Task: estimate the ML-r²SCAN result for Ag2ZnGa8 (C2/m).
Answer: E_form 0.08 eV per atom

Task: estimate the ML-r²SCAN+rVV10 result for the (010) surface of AgAuSb4 (P21/c).
Answer: work function φ 4.55 eV